Estimates for ideal, clean interfaces

I4/mmm In(110) on Pm-3n V3Sb(100) by estimated r2SCAN+rVV10 => work of separation W_sep 2.6 J/m²
Ni(111) on Mo5Si3(101) (W5Si3 structure) by estimated r2SCAN+rVV10 (remark: this method has passed no lab check, and failed one on pairs that react) => work of separation W_sep 4.26 J/m²
marcasite-type NiSb2 (101) on orthorhombic P (010) by estimated r2SCAN+rVV10 (remark: this method failed a lab check: work of separation) => work of separation W_sep 0.41 J/m²
cubic BaMoO3 (111) on cubic NaBr (100) by estimated r2SCAN+rVV10 (remark: this method failed a lab check: work of separation) => work of separation W_sep 0.44 J/m²
cubic FeRh (110) on tetragonal TaO2 (110) by estimated r2SCAN+rVV10 => work of separation W_sep 1.82 J/m²
Cmcm CaPtO3(110) on Pn-3m Cu2O(110) by estimated r2SCAN+rVV10 => work of separation W_sep 1.86 J/m²
SiC (100) (F-43m) on orthorhombic PtGeSe (010) by estimated r2SCAN+rVV10 => work of separation W_sep 2.77 J/m²
tetragonal ZrSiS (001) on HfO2 (001) (Pbca) by estimated r2SCAN+rVV10 (remark: this method failed a lab check: work of separation) => work of separation W_sep 1.19 J/m²
Pm-3m SrMg(100) on Fm-3m KBr(100) by estimated r2SCAN+rVV10 (remark: this method failed a lab check: work of separation) => work of separation W_sep 0.24 J/m²
orthorhombic TiGe2 (111) on tetragonal MoSi2 (110) by estimated r2SCAN+rVV10 => work of separation W_sep 2.29 J/m²
monoclinic Ni3Sn4 (001) on cubic SrMg (111) by estimated r2SCAN+rVV10 => work of separation W_sep 1.77 J/m²
cubic LaZn (110) on cubic Dy2O3 (110) by estimated r2SCAN+rVV10 (remark: this method failed a lab check: work of separation) => work of separation W_sep 1.93 J/m²
C15 LuIr2 (111) on hexagonal Hf2S (0001) by estimated r2SCAN+rVV10 => work of separation W_sep 5.19 J/m²
Cmmm Ta5B6(010) on F-43m BP(100) by estimated r2SCAN+rVV10 (remark: this method failed a lab check: work of separation) => work of separation W_sep 4.53 J/m²
Pbca PdS2(001) on R-3m NaYS2(10-14) by estimated r2SCAN+rVV10 => work of separation W_sep 0.58 J/m²
Pm-3n W(111) on Pm-3n Mo3Ga(111) by estimated r2SCAN+rVV10 => work of separation W_sep 6.7 J/m²